All results below come from a machine-learned surrogate that estimates what the named method would give; none is a calculation or measurement. Some random noise has been added.

The ML-estimated r2SCAN prediction for the energy of segregation (dopant at the optimal interface site minus dopant in the semiconductor) of an interstitial Pt atom at the buried interface of Ca5Ge3 (relaxed from COD 1525750)-covered Si(001) (remark: an idealized interface) is about -2.35 eV.
Result for the Ti_i defect at the interface of Si(001) with an overlayer of VGe2 (CrSi2 type) (remark: an idealized interface), ML-estimated r2SCAN level, segregation energy per dopant atom: -1.5 eV.
With the ML-estimated r2SCAN functional, the segregation energy (dopant energy at the best interface site minus that inside the semiconductor) for an interface between Ni2Si and Ge(111) containing F at an interstitial site (remark: an idealized interface) works out to -1.7 eV.
For an interstitial C atom at the boundary between Ge(111) and a film of Pd2Ge (remark: an idealized interface), ML-estimated r2SCAN gives the segregation energy (dopant energy at the best interface site minus that inside the semiconductor) as -1.09 eV.
Using ML-estimated r2SCAN, we find that the dopant segregation energy for the Ti2Cu3/Si(001) interface with a substitutional Sb atom (remark: an idealized interface) is -1.0 eV.
Question: For the amorphous AlO1.29N0.14/Si(001) interface with Fe at an interstitial site (remark: an idealized interface; a learned potential made the glass), what is the interface segregation energy (lowest-energy interface site minus semiconductor bulk site) in ML-estimated r2SCAN? Answer: about 0.11 eV.
